BaYRh2In4 (Amm2); ML-r2SCAN; estimated VBM–CBM gap: 0.0 eV
KCl(100)/CaAl4O7(100) heterojunction; ML-r2SCAN+rVV10 with HSE06 band edges; ΔEv (KCl relative to CaAl4O7): -0.3 eV
amorphous Y63In21Al16 oxide; ML-r2SCAN+rVV10 (remark: a learned potential made the glass); density: 5.2 g/cc
CuNi9Si2(110) (P4/mmm); ML-r2SCAN; surface formation energy: 2.4 J m⁻²